Surrogate-model predictions

Within surrogate r²SCAN+rVV10, cubic antiperovskite Ca3PN(100) grown on cubic CsBr(110) is found to have an interface separation energy of 0.38 J/m².
Pmmn Ag3Sn(100) on Pm-3m MgPd(110) was studied in surrogate r²SCAN+rVV10, where its interface separation energy equals 2.14 J/m².